Ga$_{0.5625}$In$_{0.4375}$Sb/AlSb$_{0.875}$As$_{0.125}$ heterostructure, pseudomorphic on GaSb(001) | ML-HSE06 + spin-orbit coupling (remark: this method failed a lab check) | valence band offset (first layer relative to the second layer): 0.65 eV
NaBr (110) (Fm$\bar{3}$m) on Ba$_2$ZnO$_3$ (001) (C2/c) | ML-r2SCAN+rVV10 (remark: this method failed a lab check) | ideal work of separation (W$_{sep}$): 0.66 J/m^2
MgCoP4O12 (C2/c) | ML-r2SCAN+U | estimated bandgap: 3.96 eV
bilayer SrHBr | ML-r2SCAN+rVV10 (remark: this method failed a lab check) | work of adhesion (W$_{ad}$): 0.320 J/m^2
Ca$_4$ZnS$_5$ (No. 71), (010) surface, from the bulk band edges | ML-HSE06 | ionization potential (IP): 5.36 eV
amorphous 57.8MgO-20.5Y$_2$O$_3$-21.7SiO$_2$ (mol%) | ML-r²SCAN (remark: a learned potential made the glass) | formation energy E$_f$: -3.22 eV per atom
PbHfO$_3$/BaHf$_{0.25}$Zr$_{0.75}$O$_3$ heterostructure, pseudomorphic on PrScO$_3$(001) | an ML model of a dielectric-dependent hybrid + spin-orbit coupling (remark: this method failed a lab check) | conduction band offset (second layer relative to the first layer): 0.79 eV
La4ZnPt3 (C2/m) | ML-r²SCAN | free-carrier plasma frequency: 3.19 eV
Cs$_2$Hg$_3$Ge$_2$Se$_8$ (No. 41) | ML-r2SCAN+rVV10 | valence-band hole effective mass: 1.26 m0
monolayer WSSe (Se side down) contacted by Ag (100) | ML-r2SCAN+rVV10 with HSE06 band edges (remark: this method failed a lab check) | Schottky barrier height for electrons: 0.76 eV
MgNiPdO$_4$ (No. 74), (031) surface, from the bulk band edges | ML-HSE06 | ionization potential (IP): 6.00 eV
IrNb$_6$Ru$_7$ (No. 148), (10$\bar{1}$4) surface | ML-r²SCAN | workfunction: 4.04 eV
alpha-chromium, dilute solid solution of arsenic | ML-r²SCAN | solution energy referenced to the solute's elemental chemical potential: 0.46 eV
P-6m2 NbN(10-10) on Pnma GdGaO3(100) | ML-r2SCAN+rVV10 (remark: this method failed a lab check) | ideal work of separation (W$_{sep}$): 1.31 J/m^2
monolayer MoSi$_2$N$_4$ contacted by TaN (100) | ML-r2SCAN+rVV10 with HSE06 band edges (remark: this method failed a lab check) | Schottky barrier height for electrons: -0.15 eV
Fe$_{63}$Mo$_{20}$Zr$_{17}$ metallic glass | ML-r²SCAN (remark: a learned potential made the glass; the modulus is about 15% above a fully relaxed glass's) | elastic modulus (E): 123 GPa
S$_2$O$_3$H$_2$ (No. 2), at a temperature of 300 K | ML-r2SCAN+rVV10 | phonon thermal conductivity of the isotopically pure crystal: 1.61 W/m-K
Ba$_7$Sr$_2$TiMo$_7$ (No. 26), (101) surface | ML-r²SCAN | workfunction: 2.31 eV
NaCuO2 (Amm2) | ML-r2SCAN+U | electron effective mass: 0.89 m0
In0.0625Ga0.9375As0.9375P0.0625/Si on InP(001) | ML-HSE06 + spin-orbit coupling (remark: this method failed a lab check) | conduction band offset (second layer relative to the first layer): -0.36 eV
SnBaF₆ (Fm3̄m, #225), at 300 K | ML-r²SCAN | phonon thermal conductivity of the isotopically pure crystal: 1.68 W/m-K
Li$_8$Mn$_3$ZnSn$_4$S$_{16}$ (No. 58) | ML-r2SCAN and PBEsol+U | optical permittivity ε$_{opt}$: 5.67
In0.8125Ga0.1875As0.3125P0.6875/GaAs0.75P0.25 on GaAs(001) | ML-HSE06 + spin-orbit coupling (remark: this method failed a lab check) | valence band offset (first layer relative to the second layer): -0.04 eV
Rb2Ti6O13 (C2/m), temperature: 300 | ML-r²SCAN | isotope-pure κ$_{ph}$ at T = 300 K, averaged over directions (BTE, r2SCAN): 3.7 W/m-K
ZnTe (110) (F$\bar{4}$3m)/CuInS$_2$ (110) (I$\bar{4}$2d) interface, lattice match 2 | ML-r2SCAN+rVV10 with HSE06 band edges | valence band offset (film relative to the substrate): 0.25 eV
AgAlS$_2$ (101) (I$\bar{4}$2d) on Ba$_5$Nb$_4$O$_{15}$ (0001) (P$\bar{3}$m1) | ML-r2SCAN+rVV10 (remark: this method failed a lab check) | ideal work of separation (W$_{sep}$): 0.46 J/m^2
Ge with a SiN$_{0.8}$O$_{0.8}$ overlayer | ML-r2SCAN with hybrid band edges (remark: a learned potential made the glass; this method failed a lab check) | conduction band offset (insulator relative to the semiconductor): 3.46 eV
Zr3Cu on amorphous SiO2 | ML-r²SCAN (remark: a learned potential made the glass) | work of separation with slabs frozen at the interface geometry: 2.68 J/m^2
Zr$_2$In$_2$Te$_6$S$_3$ (No. 31) | ML-r2SCAN+rVV10 | electron effective mass: 0.42 m0
CaCoH$_6$PbO$_6$ (No. 11) | ML-r2SCAN+U and HSE06 | optical permittivity ε$_{opt}$: 3.26
HfW$_2$ (111) (Fd$\bar{3}$m) contact to InGa$_3$N$_4$ (010) (Cm) [wurtzite (11-20)] | ML-r2SCAN+rVV10 with HSE06 band edges (remark: this method failed a lab check) | Schottky barrier height for electrons: 0.16 eV
kesterite AgCuZnSnSe$_4$, Mg$_\text{Cu}$ | ML-HSE06 (remark: further charges may be stable) | (+/0) thermodynamic transition level above the valence band edge: 0.71 eV